Surrogate-model predictions

Task: estimate the ML-estimated r2SCAN+rVV10 result for P42/mnm RuO2(110) on Pbcn W2C(111).
Answer: work per unit area to separate the interface into two free surfaces 4.1 J/m^2

Q: What does ML-estimated r2SCAN+rVV10 give for rhombohedral Ni3C(01-12) grown on L21 Co2FeAl(110)?
A: The work per unit area to separate the interface into two free surfaces is 3.9 J/m^2.

Q: What does ML-estimated r2SCAN+rVV10 give for C2/m TaSb2(20-1) on Fm-3m HoAs(100)?
A: The work per unit area to separate the interface into two free surfaces is 0.8 J/m^2.

Task: estimate the ML-estimated r2SCAN+rVV10 result for Pnma IrSi(010) on P63mc MoN(10-11).
Answer: work per unit area to separate the interface into two free surfaces 3.2 J/m^2

Task: estimate the ML-estimated r2SCAN+rVV10 result for hexagonal NdGa2(0001) grown on orthorhombic Sn2S3(101) (remark: this method failed a lab check: work of separation).
Answer: work per unit area to separate the interface into two free surfaces 2.1 J/m^2

Q: What does ML-estimated r2SCAN+rVV10 give for corundum-type In2O3(0001) covered by CuAu(101) (remark: this method failed a lab check: a work of adhesion's change between two substrates)?
A: The reversible work per unit area to separate the interface into two free surfaces is 1.2 J/m^2.

Q: What does ML-estimated r2SCAN+rVV10 give for P4/mmm MnPt(110) on P-3m1 Ti2O(10-10)?
A: The work per unit area to separate the interface into two free surfaces is 4.2 J/m^2.

Task: estimate the ML-estimated r2SCAN+rVV10 result for Pm-3m PrMg(110) on I4/mcm V5Si3(110).
Answer: work per unit area to separate the interface into two free surfaces 2.8 J/m^2